crystal, symmetry, method, remark, highest phonon wavenumber at q = 0 (without LO–TO splitting) [1/cm]
Zr2Nb3P5Rh3, Pmm2, ML-DFT (r2SCAN), without LO-TO splitting, 398
Al5Ga2Fe3Se3S2O30, "P42nm, #102", ML-r2SCAN+U, without LO-TO splitting, 1068
MnPdO4, "C2/m, #12", ML-r2SCAN+U+rVV10, without LO-TO splitting, 625
BiSbO4, P4/nmm, ML-DFT (r2SCAN), without LO-TO splitting, 752